Within ML-r2SCAN+rVV10, Hf₅Rb₄O₁₂ (R3̄) is found to have a mh* of 4.9 m₀.

Within ML-r2SCAN+rVV10, Ba4ZrP4 (P42/nmc) is found to have a mh* of 1.05 m₀.

Sr₂KClS₆ (R3̄) was studied in ML-r2SCAN meta-GGA, where its mh* equals 2.71 m₀.

Within ML-r2SCAN meta-GGA, CuNaRbP (P2₁/m) is found to have a mh* of 1.38 m₀.